Estimated by a model fitted to DFT

With ML-predicted r2SCAN+rVV10, we obtain for thallium indium diselenide (211) on nickel oxide (100) an ideal work of separation (W_sep) of 0.75 J/m2.

Calculations on barium peroxide (001) on zinc monoarsenide (010) with ML-predicted r2SCAN+rVV10 yield an ideal work of separation (W_sep) of 0.48 J/m2.

With ML-predicted r2SCAN+rVV10, we obtain for Hf2Ge(211) on tungsten disulfide (0001) (remark: this method failed a lab check: work of separation) an ideal work of separation (W_sep) of 0.82 J/m2.

Calculations on niobium gallium carbide (0001) on Pt3Te4(0001) with ML-predicted r2SCAN+rVV10 yield an ideal work of separation (W_sep) of 2.67 J/m2.

Calculations on tantalum carbide (100) on tantalum dioxide (110) with ML-predicted r2SCAN+rVV10 yield an ideal work of separation (W_sep) of 1.13 J/m2.

Calculations on HfRu(111) on RbO(001) with ML-predicted r2SCAN+rVV10 (remark: this method failed a lab check: work of separation) yield an ideal work of separation (W_sep) of 0.46 J/m2.

Calculations on PdCoO2(0001) on NbIr3(110) with ML-predicted r2SCAN+rVV10 yield an ideal work of separation (W_sep) of 4.93 J/m2.

With ML-predicted r2SCAN+rVV10, we obtain for tantalum digermanide (10-10) on nickel monoboride (010) an ideal work of separation (W_sep) of 2.62 J/m2.

Calculations on lanthanum(001) on a titanium disilicide (001) (C49 structure) substrate with ML-predicted r2SCAN+rVV10 (remark: this method has passed no lab check, and failed one on pairs that react) yield a separation work of 2.39 J/m2.

With ML-predicted r2SCAN+rVV10, we obtain for dizirconium silicide (101) on rhenium(0001) an ideal work of separation (W_sep) of 4.01 J/m2.

Calculations on Ti(0001) on TaN(001) (rock salt structure) with ML-predicted r2SCAN+rVV10 (remark: this method has passed no lab check, and failed one on pairs that react) yield a separation work of 3.69 J/m2.

With ML-predicted r2SCAN+rVV10, we obtain for P-421c Pd4Se(100) on C2/m HgCdO2(11-1) (remark: this method failed a lab check: work of separation) an ideal work of separation (W_sep) of 1.53 J/m2.